- FeNbSb [F-43m], W atom occupying a Sb lattice site, in the growth that favours it most: ML-r2SCAN with HSE06 band edges (remark: further charges may be stable) ΔHf (EF = E_VBM + Eg/2) 2.8 eV
- Ga2SiSe [I-42d], H interstitial: an ML model of the study of a defect (r2SCAN, against HSE06's band edges) (remark: further charges may be stable) defect formation energy at mid-gap under the most favorable growth conditions 1.6 eV
- ordered Ga0.8Al0.2Sb [R3m], Si atom occupying an Al lattice site, in the growth that favours it most: ML-r2SCAN+rVV10 with HSE06 band edges (remark: further charges may be stable) ΔHf (EF = E_VBM + Eg/2) 0.8 eV
- BeSrP2O7 [P-1], vacancy on the Sr sublattice, in the growth that favours it most: ML-r2SCAN with HSE06 band edges (remark: further charges may be stable) ΔHf (EF = E_VBM + Eg/2) -0.4 eV
- CdCuAgSiTe4 [I-4], Tm atom occupying a Cd lattice site, in the growth that favours it most: ML-r2SCAN+rVV10 with HSE06 band edges (remark: further charges may be stable) ΔHf (EF = E_VBM + Eg/2) 1.7 eV
- Ba2Ga2O5 [Pbca], interstitial Ga, in the growth that favours it most: ML-r2SCAN with HSE06 band edges (remark: further charges may be stable) ΔHf (EF = E_VBM + Eg/2) 1.4 eV
- Ca4Sb2O [I4/mmm], Br interstitial, in the growth that favours it most: ML-r2SCAN+rVV10 with HSE06 band edges (remark: further charges may be stable) ΔHf (EF = E_VBM + Eg/2) 2.2 eV
- BaCeN2 [R-3m], Si on N's site, in the growth that favours it most: ML-r2SCAN with HSE06 band edges (remark: further charges may be stable) ΔHf (EF = E_VBM + Eg/2) 3.7 eV